Surrogate-model predictions

According to ML-r2SCAN+rVV10, the Pm-3m FeNi3 (100)/P4/nmm CaHBr (001) interface (remark: this method failed a lab check: work of separation) has a W_sep of 0.34 J/m^2.
According to ML-r2SCAN+rVV10, the I4/mcm Zr2Si (101)/Cmcm ScGe (111) interface has a W_sep of 3.07 J/m^2.